Task: estimate the ML-r2SCAN+rVV10 with HSE06 band edges result for Fm-3m Cu(100) on Pnma GeS(100) (remark: this method failed a lab check).
Answer: hole barrier 0.99 eV

Task: estimate the ML-DFT (r2SCAN) result for Tm₃Tl (Pm3̄m).
Answer: interband ε2 (1.25 eV) 34.7

Task: estimate the ML-DFT (r2SCAN) result for Na₃FeN₂ (Pmna).
Answer: largest atomic moment 3.06 μB

Task: estimate the ML-DFT (r2SCAN) result for Mg₁₀ScZn₃Ir (P6̄2m).
Answer: states at Fermi level 0.454 per eV per atom

Task: estimate the ML-DFT (r2SCAN) result for La5Sc3O12 (I212121).
Answer: reflectance below the gap 0.119

Q: What does ML-hybrid DFT (HSE06) give for Cl on S's site in GeSeS (P21/c) (remark: further charges may be stable)?
A: The transition level below conduction band (+1/0) is 1.07 eV.

Q: What does ML-DFT (r2SCAN) give for Sr₂Ca₄Hf₆Zn₁₂Rh₃ (P6̄2m)?
A: The resistivity times mean free path along best axis is 18.4 ×10⁻¹⁶ Ω m².

Task: estimate the ML-HSE06 + SOC result for the Zn₀.₃₁₂₅Hg₀.₁₂₅Mg₀.₅₆₂₅S₀.₄₃₇₅Se₀.₅₆₂₅/InP₀.₆₈₇₅As₀.₃₁₂₅ interface, coherently strained to (001)-oriented Hg₀.₂₅Zn₀.₇₅Se.
Answer: predicted second layer's gap 1.03 eV

Q: What does ML-r2SCAN+rVV10 shifted to the HSE06 gap give for Tl6SbTe2Se5S5 (C2)?
A: The birefringence at long wavelengths is 0.27.

Task: estimate the ML-r2SCAN+U shifted to the HSE06 gap result for BaHgF₄ (C222₁).
Answer: birefringence at 589 nm 0.028

Q: What does ML-r2SCAN+rVV10 give for RbAgThF₆ (P3̄1c)?
A: The hole mass (in the ab plane) is 27.0 m_e.

Q: What does ML-r2SCAN+U shifted to the HSE06 gap give for Na₄MoWF₁₂ (Cmc2₁)?
A: The direct absorption at 589 nm is 0.0 per μm.

Task: estimate the ML-DFT (r2SCAN) result for Er₁₂Mn₄₆Ga₃Sn₃Pd₃ (Pmm2).
Answer: resistivity times mean free path along best axis 26.4 ×10⁻¹⁶ Ω m²

Q: What does ML-r2SCAN+rVV10 give for CaAg₂I₁₃F₃ (P4̄m2)?
A: The electron mass (in the ab plane) is 0.51 m_e.

Task: estimate the ML-r2SCAN+U and HSE06 result for CaLu₂SnO₆ (R3).
Answer: largest longitudinal g 24 mV m/N

Q: What does ML-r2SCAN shifted to the HSE06 gap give for InBi(PO₄)₂ (P3̄)?
A: The predicted onset above band gap is 0.288 eV.